Machine-learning estimates, not calculations

AlB2-type YbSi2(11-21) on cubic TiIr3(110) was studied in ML-predicted r2SCAN+rVV10, where its work of separation equals 4.83 J/m2.

Within ML-predicted r2SCAN+rVV10, hexagonal Ti2GaC(0001) on fcc Pb(111) is found to have a work of separation of 2.68 J/m2.

Within ML-predicted r2SCAN+rVV10, cubic RbF(100) on orthorhombic Rb2S3(110) is found to have a work of separation of 0.21 J/m2.

Within ML-predicted r2SCAN+rVV10, CsCl-type LiTl(100) on TiO2(101) (I41/amd) (remark: this method failed a lab check: work of separation) is found to have a work of separation of 1.62 J/m2.

hexagonal AuSn(10-11) on fluorite ThO2(110) was studied in ML-predicted r2SCAN+rVV10 (remark: this method failed a lab check: work of separation), where its work of separation equals 0.89 J/m2.

Within ML-predicted r2SCAN+rVV10, α-Ti3SiC2(0001) on rhombohedral RbTbSe2(0001) (remark: this method failed a lab check: work of separation) is found to have a work of separation of 0.57 J/m2.

Rh(001) on top of Ti-terminated 211 MAX-type Ti2GaC(0001) was studied in ML-predicted r2SCAN+rVV10 (remark: this method has passed no lab check, and failed one on pairs that react), where its work of separation equals 6.4 J/m2.

Within ML-predicted r2SCAN+rVV10, orthorhombic BaMgF4(010) on cubic RbAu(100) is found to have a work of separation of 0.43 J/m2.

Within ML-predicted r2SCAN+rVV10, rhombohedral GeSb2Te4(0001) on rhombohedral Sb2Te3(0001) is found to have a work of separation of 0.34 J/m2.

Within ML-predicted r2SCAN+rVV10, hexagonal Hf5Ge3(0001) on cubic YbHg(111) is found to have a work of separation of 2.28 J/m2.

Within ML-predicted r2SCAN+rVV10, F-43m BeS(110) on Pnma CaTiO3(100) is found to have a work of separation of 0.57 J/m2.

Within ML-predicted r2SCAN+rVV10, tetragonal InBi(102) on hcp Os(0001) is found to have a work of separation of 2.24 J/m2.

cubic Ta3Al2C(100) on cubic MgAu(110) was studied in ML-predicted r2SCAN+rVV10, where its work of separation equals 2.59 J/m2.

Within ML-predicted r2SCAN+rVV10, I4/mmm Pt2Si(100) on P213 RuSi(110) (remark: this method failed a lab check: work of separation) is found to have a work of separation of 3.22 J/m2.

I-42d ZnGeP2(101) on Pnnm RuAs2(001) was studied in ML-predicted r2SCAN+rVV10, where its work of separation equals 1.58 J/m2.

Within ML-predicted r2SCAN+rVV10, Ce(111) on top of C(001) (diamond type) (remark: this method failed its lab check) is found to have a work of separation of 3.73 J/m2.

Within ML-predicted r2SCAN+rVV10, tetragonal NbPd3(001) on hcp Os(0001) is found to have a work of separation of 5.55 J/m2.

Within ML-predicted r2SCAN+rVV10, orthorhombic CaAg(111) on tetragonal Sr2ZnN2(001) (remark: this method failed a lab check: work of separation) is found to have a work of separation of 1.1 J/m2.

Within ML-predicted r2SCAN+rVV10, Ti(0001) on top of rock salt-type ZrN(110) (remark: this method has passed no lab check, and failed one on pairs that react) is found to have a work of separation of 4.24 J/m2.

Within ML-predicted r2SCAN+rVV10, tetragonal Ni3P(110) on L12 Ni3Si(110) is found to have a work of separation of 3.64 J/m2.

tetragonal Pt3Ge(211) on α2-Ti3Al(10-10) was studied in ML-predicted r2SCAN+rVV10, where its work of separation equals 5.16 J/m2.

Within ML-predicted r2SCAN+rVV10, K(110) on TiO2-ended BaTiO3(001) (cubic perovskite structure) (remark: this method failed a lab check: a work of adhesion's change between two substrates) is found to have a work of separation of 1.3 J/m2.

hexagonal Ta3AlC2(0001) on hexagonal Zn(0001) was studied in ML-predicted r2SCAN+rVV10, where its work of separation equals 3.37 J/m2.

P-421c Pd4Se(001) on I-42m Cu2ZnGeS4(001) was studied in ML-predicted r2SCAN+rVV10 (remark: this method failed a lab check: work of separation), where its work of separation equals 1.76 J/m2.